ML estimates for possibly hypothetical materials (not calculations).

ML-r2SCAN meta-GGA predicts that a neutral Si vacancy in SiB3MoPdRh6 (R3m) (Si-rich) has a defect formation energy of 2.68 eV.

ML-r2SCAN meta-GGA gives a neutral chromium vacancy in V₁₁Cr (#65) (chromium-rich environment) a defect formation energy of 2.68 eV.

ML-r2SCAN meta-GGA gives a neutral selenium vacancy in Nb₂₁Se₈ (#87) (selenium-rich environment) a defect formation energy of 3.25 eV.

ML-r2SCAN meta-GGA predicts that a neutral oxygen vacancy in Ca₂Bi₂O₅ (#62) (oxygen-rich environment) has a defect formation energy of 3.27 eV.

ML-r²SCAN+rVV10 gives a neutral oxygen vacancy in CsReO₄ (#171) (oxygen-rich environment) a defect formation energy of 4.05 eV.

ML-r2SCAN meta-GGA gives a neutral rhodium vacancy in Ti₅Rh₃ (#123) (rhodium-rich environment) a defect formation energy of 2.30 eV.

ML-r2SCAN meta-GGA predicts that a neutral carbon vacancy in Hf₂V₂C₃ (#166) (carbon-rich environment) has a defect formation energy of 1.92 eV.

ML-r2SCAN meta-GGA predicts that a neutral Sb vacancy in Ge3C3Sb2 (P3m1) (Sb-rich) has a defect formation energy of 1.58 eV.

ML-r2SCAN meta-GGA predicts that a neutral N vacancy in Sr3AgN (Imma) (N-rich) has a defect formation energy of 1.77 eV.

ML-r²SCAN+rVV10 gives a neutral silicon vacancy in Y₅Si₂P₂ (#64) (silicon-rich environment) a defect formation energy of 3.04 eV.

ML-r2SCAN meta-GGA predicts that a neutral silver vacancy in Ag₂AuGa₈ (#12) (silver-rich environment) has a defect formation energy of 0.35 eV.

ML-r2SCAN meta-GGA predicts that a neutral selenium vacancy in La₂(SeO₃)₂(SeO₄) (#15) (selenium-rich environment) has a defect formation energy of 4.67 eV.